Calculated results with some random noise added

| Compound | Space group | Case | Theory | Complex binding energy (energy cost of separating the pair) for (Cl_{C}-Si_{C})^{3+} formed from Cl_{C}^{3+} + Si_{C}^{0} [eV] |
|---|---|---|---|---|
| 4H-SiC | P63mc | Cl on C's site next to Si on C's site | approximate HSE06 hybrid DFT | -0.39 |